Calculated results with some random noise added

monoclinic HfO2, La on Hf's site next to interstitial Li; approximate HSE06; E_B (neutral): 5.22 eV
4H-SiC, chlorine at a carbon site next to phosphorus replacing a silicon atom; approximate HSE06; energy released by the reaction Cl_C(-1) + P_Si(+1) → Cl_C–P_Si(0): 1.38 eV
wurtzite GaN, B on Ga's site next to a vacancy of N; approximate HSE06; binding energy (positive if they attract) (B_Ga(0) + v_N(+1) → B_Ga–v_N(+1)): 0.54 eV